These calculated values have been blurred a little, so none is exact.

The short answer is that the approximate hybrid DFT (HSE06) Eb (isolated defects minus complex) for neutral defects for Al on Zn's site next to Li on Zn's site in InGaZnO4 (P2/m, an ordered alloy) is about 2.65 eV.
At the approximate hybrid DFT (HSE06) level, the Eb (isolated defects minus complex) for neutral defects for Cl on O's site next to Mg on Ga's site in β-Ga2O3 (C2/m) is 4.0 eV.
In the approximate hybrid DFT (HSE06) description of the phosphorus–sulfur complex (P_C–S_C) in cubic diamond (C), the Eb (isolated defects minus complex) for neutral defects is about 0.9 eV.
Result for La on Hf's site next to La on Hf's site in HfSiO4 (I41/amd), approximate hybrid DFT (HSE06) level, Eb (isolated defects minus complex) for neutral defects: -0.3 eV.
This section concerns the vacancy–hydrogen complex (Va_La–Hᵢ) in rhombohedral perovskite AlLaO₃ (remark: the host may rearrange around v_La–H_i(0)), whose Eb (isolated defects minus complex) for neutral defects in approximate hybrid DFT (HSE06) is 6.91 eV.
